The following values are all machine-learning estimates of the named functional's results, rather than calculations or measurements. Some random noise has been added.

Our ML-estimated r2SCAN estimate of the segregation energy (final minus initial energy as the dopant leaves the semiconductor interior for the best interface site) for a single S atom replacing Si at the interface that SiGe(001) forms with YSi (remark: an idealized interface) is -4.25 eV.
ML-estimated HSE06 predicts the pair binding energy (neutral charge states, negative if unbound) for the first-neighbour pair formed by an interstitial F atom and Be occupying one Si site in SiGe (F-43m) to be 1.40 eV.
The ML-estimated r2SCAN+rVV10 result for the work of adhesion (energy per area to part the interface into relaxed surfaces, leaving the impurity where the energy is lower) of the Ru(0001)/Si3N4(10-10) (β-silicon nitride structure) boundary decorated with C at a dose of 1.2e15 cm^-2 (remark: this method failed its lab check) is about 2.96 J/m².
The value we adopt for the ML-estimated r2SCAN interfacial work of separation of the CuAu(101)/anti-CdI2-type Nb2C(01-11) interface with Ti at 7.5 atoms per nm² (remark: not checked against measurements) is 3.5 J/m².
Within the ML-estimated r2SCAN approximation, the best-site segregation energy for the Ru_i defect at the buried interface of Ca5Ge3-covered SiGe(001) (remark: an idealized interface) takes the value about -1.27 eV.
ML-estimated HSE06 puts the attachment energy (one extra neutral interstitial joining a neutral cluster, positive if bound) for the defect in silicon made by adding a single C interstitial to a complex of one vacancy and four Zn on adjoining lattice sites at 3.55 eV.
Next is the nearest-neighbour configuration of Te occupying one O site and the F interstitial in SnO (P4/nmm), where ML-estimated HSE06 puts the neutral complex binding energy at about 0.3 eV.
The binding energy (cost of moving the two defects far apart, all species neutral) for a single Cu atom replacing Te directly beside one Fe atom adsorbed on the sheet in monolayer MoTe2, according to ML-estimated HSE06, is 0.9 eV.
With the ML-estimated HSE06 functional, the defect binding energy (pair and separate parts all uncharged, positive means bound) for SiGe, ordered as zinc blende (the real alloy is random) containing one Br atom in place of a host Ge atom and an interstitial Zr atom as nearest neighbours works out to 2.1 eV.
The value we adopt for the ML-estimated HSE06 pair dissociation energy (energy needed to split the neutral pair into isolated neutral defects) of a single Ba atom replacing Te in the first coordination shell of Fe substituting for Te in monolayer MoTe2 is 0.6 eV.
Property: pair stabilization energy (energy saved by combining two neutral defects into a neutral complex); system: the nearest-neighbour configuration of a single Ga vacancy and the Pd-on-Ga substitution in GaAs (F-43m); ML-estimated HSE06 value: 0.1 eV.
With ML-estimated HSE06, the neutral binding energy (referenced to the two isolated neutral defects, positive if pairing is favoured) for substitutional Cd on the Si site and a single Ru atom replacing Si in adjacent positions in the Si lattice is 0.4 eV.
In this work, the sequential binding energy (energy with which the preformed neutral cluster holds one further neutral interstitial) for the Co interstitial attached to a vacant site bordered by one Al in substitutional positions in Ge (Fd-3m) at the ML-estimated HSE06 level is about 2.9 eV.
Result for an interface between ScGe and Si(110) containing substitutional Mg on the Si site (remark: an idealized interface), ML-estimated r2SCAN level, best-site segregation energy: -4.5 eV.
Based on ML-estimated r2SCAN, the best-site segregation energy for interstitial B at the plane of contact between Ru (hcp) and Si(110) (remark: an idealized interface) is estimated at -2.7 eV.
When the nearest-neighbour configuration of an extra Li atom between lattice sites and an interstitial W atom in Si (Fd-3m) is treated with ML-estimated HSE06, the defect-pair binding energy (all species neutral, positive for attraction) is 0.45 eV.
